Machine-learning estimates, not calculations

[ML-estimated HSE06] alpha-Al2O3, Ta_Al-Te_O complex: pair binding energy (Ta_Al(0) + Te_O(0) → Ta_Al–Te_O(0)) = 0.87 eV
[ML-estimated HSE06] monoclinic HfO2, Ta_Hf-Cr_i pair: energy gain upon Ta_Hf(+1) + Cr_i(+1) → Ta_Hf–Cr_i(+2) = -0.1 eV
[estimated HSE06] wurtzite GaN, lutetium replacing a gallium atom beside potassium at a gallium site: binding energy (positive if they attract) (K_Ga(+2) + Lu_Ga(0) → K_Ga–Lu_Ga(+2)) = 0.1 eV
[ML-estimated HSE06] diamond cubic Si (Fd-3m), Ni_i-O_i complex: binding energy of the pair in charge state 0 = 0.36 eV
[ML-HSE06] zinc-blende GaP, complex of C at an interstitial site and the O_P substitutional defect at nearest-neighbour separation: energy gain upon O_P(0) + C_i(0) → O_P–C_i(0) = 2.03 eV
[estimated HSE06] tetragonal rutile SnO2, N at a site normally held by O as a nearest neighbour of Hf occupying one Sn site: binding energy (positive if they attract) (between neutral defects) = -0.2 eV
[ML-predicted HSE06] β-Si3N4, Sc at a site normally held by Si as a nearest neighbour of a single Si atom replacing N: binding energy of the pair in charge state +3 = 4.97 eV
[ML-predicted HSE06] sinoite (Si2N2O), Cu_i defect with the V_Si defect as its nearest neighbour: energy lowering upon pairing, v_Si(-4) + Cu_i(+1) → v_Si–Cu_i(-3) = 5.2 eV
[surrogate HSE06] bulk 2H-WSe2, nearest-neighbour pair of a single Se vacancy and the Na-on-W substitution: defect-pair binding energy for Na_W(0) + v_Se(0) → Na_W–v_Se(0) = 1.66 eV
[ML-predicted HSE06] bixbyite In2O3 (Ia-3), nearest-neighbour configuration of Sr substituting for In and a single Lu atom replacing In: pair binding energy (Lu_In(0) + Sr_In(0) → Lu_In–Sr_In(0)) = 0.11 eV
[ML-estimated HSE06] fluorite CaF2, I on F's site next to interstitial H: binding energy associated with I_F(+1) + H_i(+1) → I_F–H_i(+2) = 0.22 eV
[ML-estimated DFT-HSE06] 4H-SiC, sodium in an interstitial position adjacent to a vanadium dopant on a silicon site: complex binding energy (vanadium_Si¹⁺ + Na_i¹⁺ -> (vanadium_Si-Na_i)²⁺, > 0 is attractive) = -0.05 eV
[ML-predicted HSE06] zinc-blende GaAs, Be_i-H_i complex: charge-conserving binding energy for Be_i(+2) + H_i(-1) → Be_i–H_i(+1) = 1.84 eV
[estimated HSE06] wurtzite ZnO, Ga substituting for O directly beside Be occupying one Zn site: equilibrium binding energy at the valence band's top = 1.13 eV
[ML-predicted HSE06] BN (F-43m), Ta_B substitutional defect directly beside Sc on the B sublattice: complex binding energy for total charge +1 = 0.5 eV
[ML-predicted HSE06] α-quartz SiO2, Al at a Si site next to an extra, interstitial Li atom: fixed-charge binding energy for Al_Si(0) + Li_i(+1) → Al_Si–Li_i(+1) = 0.27 eV
[ML-HSE06] 2H-MoS2 (P63/mmc), complex of the O interstitial and the Ti-on-Mo substitution at nearest-neighbour separation: pair binding energy (Ti_Mo(-2) + O_i(0) → Ti_Mo–O_i(-2)) = 0.12 eV
[ML-estimated HSE06] diamond (C), complex of a B_C substitution and titanium substituting for carbon: pair binding energy at total charge 0 = 1.68 eV
[ML-HSE06] HfZrO4 (Pc), S_O-Si_Hf pair, an ordered alloy: energy gain upon S_O(+2) + Si_Hf(0) → S_O–Si_Hf(+2) = 2.07 eV
[ML-HSE06] m-ZrO2, Ba_Zr-Ge_Zr complex: complex binding energy with E_F at mid-gap = 0.92 eV
[estimated HSE06] germanium, manganese atom at an interstitial site beside substitutional boron on the germanium sublattice: complex binding energy with E_F at the valence band's top = 0.7 eV
[estimated HSE06] tetragonal SrTiO3, V_Ti defect and the Li-on-Sr substitution on neighbouring sites: charge-conserving binding energy for Li_Sr(0) + v_Ti(0) → Li_Sr–v_Ti(0) = 0.5 eV
[ML-predicted HSE06] rhombohedral LaAlO3 (R-3c), one C atom in an interstitial position next to one Mn atom in place of a host Al atom: energy released by the reaction Mn_Al(-1) + C_i(-2) → Mn_Al–C_i(-3) = 0.22 eV
[estimated HSE06] zinc-blende AlAs (F-43m), Te on As's site next to Ti on Al's site: association energy for Te_As(+1) + Ti_Al(+1) → Te_As–Ti_Al(+2) = -0.3 eV
[estimated HSE06] zinc-blende BAs, Cl at a site normally held by As with the In-on-B substitution as its nearest neighbour: equilibrium binding energy at the conduction band's bottom = 0.98 eV
[ML-predicted HSE06] ZnTe (F-43m), Ga on the Te sublattice directly beside an extra Ni atom between lattice sites: binding energy for Ga_Te(-1) + Ni_i(+1) → Ga_Te–Ni_i(0) = 0.87 eV
[estimated HSE06] hexagonal La2O3, Al on La's site next to Zn on La's site: energy gain upon Al_La(+1) + Zn_La(0) → Al_La–Zn_La(+1) = 0.52 eV
[ML-predicted HSE06] wurtzite AlN (P63mc), As on the N site paired with interstitial Co: binding energy (positive if they attract) (As_N(0) + Co_i(+1) → As_N–Co_i(+1)) = 0.3 eV
[surrogate HSE06] crystalline InGaZnO4, with Ga and Zn ordered in rows, nearest-neighbour configuration of Si at a site normally held by Ga and substitutional Be on the In site: binding energy of the 0 complex = 0.4 eV
[ML-estimated HSE06] sphalerite ZnSe, nearest-neighbor pair of In at a Zn site and Ga in place of one Zn atom: charge-neutral pair binding energy = 0.46 eV
[ML-predicted HSE06] argutite (GeO2), P on O's site next to interstitial Na: binding energy (attraction positive) for P_O(+3) + Na_i(+1) → P_O–Na_i(+4) = -0.54 eV
[ML-HSE06] beta-Ga2O3 (C2/m), nearest-neighbour configuration of P substituting for Ga and Li at an interstitial site: binding energy with pair and constituents neutral = 0.38 eV